ML estimates

Compound  Symmetry  Theory  Unscreened intraband plasma energy [eV]
PuZn  I-42m  ML-r2SCAN meta-GGA  2.25
La<sub>9</sub>MnNi<sub>2</sub>Pt<sub>24</sub>  R3m  ML-r2SCAN meta-GGA  2.55
Hf<sub>14</sub>H<sub>16</sub>AuS<sub>6</sub>  P-1  ML-r2SCAN+rVV10  2.30
Pt<sub>2</sub>PdAl  P4/mmm  ML-r2SCAN meta-GGA  5.03
Ba<sub>3</sub>Pt<sub>4</sub>  R-3  ML-r2SCAN meta-GGA  1.91
La<sub>6</sub>RuAg<sub>5</sub>  Cmmm  ML-r2SCAN meta-GGA  3.48
BaCaAl  I4mm  ML-r2SCAN meta-GGA  2.95
LaSi<sub>2</sub>  Pm  ML-r2SCAN meta-GGA  3.68
TaNbSnC  R-3m  ML-r2SCAN meta-GGA  5.33
IrPd<sub>2</sub>Pt  P4mm  ML-r2SCAN meta-GGA  6.32
HfSc2Ta3N6  C2/m  ML-r2SCAN meta-GGA  6.00
Mg<sub>2</sub>AlC  R3m  ML-r2SCAN meta-GGA  5.00